ML-r²SCAN+rVV10 with HSE06 band edges gives V_Au in InAuZn₂S₄ [I4̄2m, No. 121] (in the growth limit that most favours this defect) (remark: further charges may be stable) a formation energy with Fermi level in mid gap of 0.25 eV.
ML-r²SCAN+rVV10 with HSE06 band edges gives a HfSi₂(021)/Lu₂Si₂O₇(010) Schottky contact, coincidence cell 2 (remark: this method failed a lab check) an electron barrier of 2.85 eV.
ML-r²SCAN+D3 gives glassy Si₅₉Te₄₁ (remark: a learned potential made the glass) an estimated gap without tail states of 1.31 eV.
ML-r²SCAN on a learned potential's paths predicts that Si diffusion via vacancies in ordered HfGe₀.₂₅Si₀.₇₅ [P2₁/m, No. 11] (path: the easiest) has a migration barrier of 1.17 eV.